Estimates for ideal, clean interfaces

Calculations on LiI (111) grown on Sb$_{2}$TeSe$_{2}$ (0001) with estimated r2SCAN+rVV10 yield a work of interfacial separation of 0.29 J m⁻².